# Machine-learning estimates

Compound	Theory	Estimated second layer's gap [eV]
ZnSe/InP on GaAs0.25Sb0.75(001)	ML-HSE06+SOC	1.23
AlAs0.5625Sb0.4375/In0.0625Al0.5625Ga0.375As on GaAs(001)	ML-HSE06+SOC	1.93
interface of InGaAs (In content 6.25%) with InAlP (In content 37.5%) on In0.65Ga0.35As(001)	ML-HSE06+SOC	1.60
interface of SiGe (Ge content 28.125%) with Ge on Si0.75Ge0.25(001)	ML-HSE06+SOC	0.560
interface of InAlAs (In content 12.5%) with AlAs on Si0.3125Ge0.6875(001)	ML-HSE06+SOC	1.91
Al0.8125Ga0.1875As0.875Sb0.125/In0.9375Ga0.0625P on InP(110)	ML-HSE06+SOC	1.34
interface of AlAsSb (Sb content 62.5%) with InGaAs (In content 75%) on GaAs0.1875Sb0.8125(001)	ML-HSE06+SOC	0.343
interface of In0.375Al0.625As0.4375Sb0.5625 with In0.5Al0.5As0.875Sb0.125 on GaAs0.25Sb0.75(001)	ML-HSE06+SOC	1.10
interface of AlAsSb (Sb content 18.75%) with InGaSb (In content 56.25%) on In0.555Ga0.445As(110)	ML-HSE06+SOC	0.210
interface of InGaSb (In content 25%) with AlGaSb (Al content 56.25%) on GaAs(001)	ML-HSE06+SOC	0.64
interface of AlAs with In0.0625Al0.3125Ga0.625P on GaP(001)	ML-HSE06+SOC	2.16
In0.3125Al0.6875N/ZnO on InAs(0001)	ML-HSE06+SOC	1.18
interface of GaAsSb (Sb content 62.5%) with In0.5625Al0.4375As0.625P0.375 on InAs0.3125P0.6875(110)	ML-HSE06+SOC	1.36
In0.3125Al0.4375Ga0.25As0.1875P0.8125/In0.125Ga0.875As0.5P0.5 on GaAs(001)	ML-HSE06+SOC	1.63
In0.0625Al0.4375Ga0.5N/Al0.5Ga0.5N on In0.1875Ga0.8125N(10−10)	ML-HSE06+SOC	3.27
Al0.25Ga0.75P/In0.875Ga0.125As0.6875P0.3125 on GaAs(001)	ML-HSE06+SOC	0.72
interface of InP with GaAsP (P content 6.25%) on GaSb(001)	ML-HSE06+SOC	0.278
interface of In0.1875Ga0.8125As0.6875Sb0.3125 with Hg0.3125Zn0.25Cd0.4375S on InP(001)	ML-HSE06+SOC	1.55
interface of SiGe (Ge content 81.25%) with AlGaAs (Al content 25%) on GaAs(001)	ML-HSE06+SOC	1.58
Ge/GaAs0.8125P0.1875 on GaAs(001)	ML-HSE06+SOC	1.46
interface of InAlAs (In content 87.5%) with In0.8125Al0.1875As0.75Sb0.25 on GaSb(001)	ML-HSE06+SOC	0.406
In0.125Ga0.875As0.8125P0.1875/In0.4375Al0.5625As0.4375P0.5625 on AlP(001)	ML-HSE06+SOC	1.55
interface of InGaN (In content 25%) with AlGaN (Al content 6.25%) on In0.1875Ga0.8125N(10−10)	ML-HSE06+SOC	2.82
Al0.125Ga0.875As/Al0.6875Ga0.3125As on In0.375Al0.625As(001)	ML-HSE06+SOC	1.67